These calculated values have been blurred a little, so none is exact

1. beta-Si3N4, C on the N site next to Mg at a Si site: approximate HSE06 (remark: C_N–Mg_Si(+3) can rearrange into a lower defect; C_N–Mg_Si can rearrange into a lower defect) E(+3/+2) − E_VBM 0.09 eV
2. monoclinic ZrO2, Cl on O's site next to Sr on Zr's site: approximate HSE06 (-1/-2) level measured from the valence band maximum 4.66 eV
3. monoclinic HfO2, O_i-O_i pair: approximate HSE06 (remark: O_i–O_i(0) is lower with its parts further apart) 0/-2 level, VBM-referenced 1.95 eV
4. anatase TiO2, Y on the Ti sublattice immediately neighbouring one Mg atom in place of a host Ti atom: approximate HSE06 (remark: the host may rearrange around Mg_Ti–Y_Ti(0)) transition level above valence band (0/-1) 1.02 eV
5. wurtzite AlN (P63mc), nearest-neighbour pair of one Ga atom in place of a host Al atom and the Ca_Al substitutional defect: approximate HSE06 0/-1 level, VBM-referenced 1.1 eV
6. diamond cubic Si (Fd-3m), Pt substituting for Si: approximate HSE06 transition level for +2/+1 relative to the VBM -0.15 eV
7. HfZrO4 (Pc), Hf vacancy, an ordered alloy: approximate HSE06 (remark: v_Hf(0) can rearrange into a lower defect; the host may rearrange around v_Hf(0); the host may rearrange around v_Hf(-1); v_Hf can rearrange into a lower defect) 0/-1 thermodynamic level (from VBM) 1.72 eV
8. α-quartz SiO2, phosphorus on the silicon site: approximate HSE06 transition level above valence band (+1/-1) 5.99 eV
9. θ-Al2O3, complex of F at an O site and F on the O site: approximate HSE06 +2/0 level, VBM-referenced 5.12 eV
10. HfSiO4 (I41/amd), empty Hf lattice site directly beside Ti on the Hf sublattice: approximate HSE06 (remark: Ti_Hf–v_Hf(-4) may not be converged; Ti_Hf–v_Hf(-5) may not be converged) -4/-5 ionization level above the VBM 5.29 eV
11. α-GaN, substitutional In on the Ga site adjacent to the Mg_Ga substitutional defect: approximate HSE06 (remark: a level of In_Ga–Mg_Ga(0) may be missing) energy of the 0/-1 transition above the valence band top 0.49 eV
12. quartz-type GeO2, vacant germanium site beside hafnium in place of one germanium atom: approximate HSE06 (remark: the host may rearrange around Hf_Ge–v_Ge(+2); the host may rearrange around Hf_Ge–v_Ge(+1); a lower state of Hf_Ge–v_Ge(+2) may be missing) thermodynamic charge transition level (+2/+1) from the valence band -0.04 eV